Output of a DFT surrogate for real and hypothetical materials:

Formula; Space group; Functional; ρλ product along the best axis [×10⁻¹⁶ Ω m²]
Sn4Ag5Pt3; Pm; ML-r2SCAN; 13.4
Sm5In9CuAg11Ru2; P4/mmm; ML-r2SCAN; 14.8
GaZn3AcB; P6/mmm; ML-r2SCAN; 13.4
RhMnTeS6; P-31c; ML-r2SCAN+U; 45.1
Pt7Pd4Sb; C2/m; ML-r2SCAN; 9.4
Ag2Mg10La; Fmmm; ML-r2SCAN; 14.6
PtMnTa12YO8; P-31c; ML-r2SCAN; 20.4
Pd3CoSc4; I4/mmm; ML-r2SCAN; 11.7